Machine-learning estimates, not calculations

compound  system  theory  remark  result
GaN  (La_Ga + Li_Ga) complex  estimated DFT-HSE06  -  E_bind (La_Ga• + Li_Ga× → (La_Ga-Li_Ga)•, isolated defects minus complex) 1.59 eV
AlN  (Lu_Al + K_i) complex  estimated DFT-HSE06  shallow levels aren't counted  (+/-) thermodynamic transition level above the valence band edge 5.28 eV
baddeleyite (ZrO2)  (In_Zr + N_O) complex  ML-DFT-HSE06  shallow levels aren't counted  (3+/2+) thermodynamic transition level above the valence band edge 1.76 eV
Si  diffusion of silicon-site titanium via silicon vacancies, q=+1  ML-predicted DFT-r2SCAN  -  migration barrier 2.03 eV